# Properties predicted by machine learning for possibly hypothetical materials

ML-DFT-r2SCAN gives FeNb4S8 (space group P63/mmc) a free-carrier plasma frequency of 1.6 eV. ML-r2SCAN+rVV10 predicts that MgCdTeSe (space group Cmce) has a hole effective mass of 0.8 m0. ML-r2SCAN+rVV10 predicts that melt-quenched amorphous 40.7Al2O3–18.6La2O3–17.7Y2O3–23SrO (mol%) (remark: a learned potential made the glass) has a volumetric mass density of 4.5 g/cm³. ML-r2SCAN with HSE06 band edges predicts that the interface between MoRh3 and GaSb(110) (remark: this method failed a lab check) has an electron injection barrier of 0.4 eV. ML-DFT-r2SCAN predicts that As solute in hcp Co at 700 K has a grain boundary segregation free energy of -0.5 eV. ML-r2SCAN+rVV10 gives melt-quenched amorphous Sb29Ge30S41 (remark: a learned potential made the glass) a volumetric mass density of 4.4 g/cm³. ML-DFT-r2SCAN gives the amorphous Al2O3–crystalline Bi3Sc interface (remark: a learned potential made the glass) a work of separation W_sep without relaxation of 1.1 J m⁻². ML-DFT-r2SCAN gives Ba23PdNb4O32 (space group Cm) a bulk modulus of 76 GPa. ML-r2SCAN+rVV10 with HSE06 band edges predicts that Ru2Si(001) deposited on CaTiO3(001) (remark: this method failed a lab check) has an electron injection barrier of 0.3 eV. ML-HSE06 + SOC gives In0.6875Al0.25Ga0.0625As/In0.5625Al0.4375As on InP(001) (remark: this method failed a lab check) an electron barrier from In0.6875Al0.25Ga0.0625As into In0.5625Al0.4375As of 0.3 eV. ML-DFT-HSE06 predicts that Mg2ZnP8 (space group I-4) has a predicted band gap of 1.9 eV. ML-HSE06 + SOC predicts that the GaSb/Al0.75In0.25Sb interface, coherently strained to (001)-oriented InP (remark: this method failed a lab check) has a hole barrier from GaSb into In0.25Al0.75Sb of 0.3 eV. ML-DFT-r2SCAN gives amorphous Al84Zr13Ge3 oxide (remark: a learned potential made the glass) a zero-frequency dielectric constant of 10. an ML model of the study of a defect (r2SCAN, against HSE06's band edges) predicts that the O_i defect in SrU2S5 (space group P21/c) (remark: further charges may be stable) has a mid-gap defect formation energy in the most favourable chemical-potential limit of 1.6 eV. ML-DFT-r2SCAN predicts that a (133) slab of ordered RbTe0.5S0.5 (space group Fmmm) has a surface energy γ of 0.2 J m⁻². ML-DFT-r2SCAN predicts that Sr2Mg4AgSn3 (space group P-4m2) has a free-carrier plasma frequency of 3.3 eV. ML-r2SCAN+U predicts that Li2Ni5O6 (space group P-3m1) (remark: without LO-TO splitting) has a highest Γ-point phonon frequency of 583 cm^-1. ML-r2SCAN+D3 gives melt-quenched amorphous Si33Ga4Se63 (remark: a learned potential made the glass) a predicted band gap excluding tail states of 2.3 eV. ML-DFT-r2SCAN predicts that ordered CoSi0.5Ge0.5 (space group P4/mmm) has a free-carrier plasma frequency of 5.3 eV. ML-DFT-r2SCAN gives a (100) slab of Ni2LaO4 (space group Fd-3m) a work function φ of 4.4 eV. ML-DFT-HSE06 gives a (0001) slab of magnesium metastannate (MgSnO3) (space group P-31c) (from the bulk band edges) an ionization potential (IP) of 7.1 eV. ML-DFT-HSE06 gives melt-quenched amorphous 76.7SiO2–11.1La2O3–12.2TiO2 (mol%) (remark: a learned potential made the glass) a predicted bandgap energy with band tails included of 5.0 eV. ML-DFT-r2SCAN predicts that a-Co73P18Y9 (remark: a learned potential made the glass) has a volumetric mass density of 7.5 g/cm³. ML-DFT-r2SCAN predicts that ZrZn2Pd (space group P4/mmm) has a predicted band gap of 0.0 eV.